Surrogate-model predictions

hexagonal TaB2(0001)/tetragonal Ba2Nb5O9(001) interface by ML-estimated r²SCAN+rVV10 -> work of separation 2.08 J m-2
I4/mmm Y2BiO2(001) on R-3m KPrS2(10-14) by ML-estimated r²SCAN+rVV10 (remark: this method failed a lab check: work of separation) -> work of separation 0.9 J m-2
L12 VRh3(111)/face-centered cubic Ni(100) interface by ML-estimated r²SCAN+rVV10 -> work of separation 4.6 J m-2
cubic Rb2S(110)/cubic MgSe2(110) interface by ML-estimated r²SCAN+rVV10 -> work of separation 0.66 J m-2
hexagonal BaAg5(10-10)/cubic SrPd2(100) interface by ML-estimated r²SCAN+rVV10 -> work of separation 2.09 J m-2
R-3m Bi(01-15) on Pnma Pt3Ge2(100) by ML-estimated r²SCAN+rVV10 -> work of separation 1.77 J m-2
cubic Nb3Al2C(110)/antiperovskite Ti3InN(110) interface by ML-estimated r²SCAN+rVV10 -> work of separation 4.5 J m-2
orthorhombic Rh2S3(010)/cubic FeSi(110) interface by ML-estimated r²SCAN+rVV10 -> work of separation 3.18 J m-2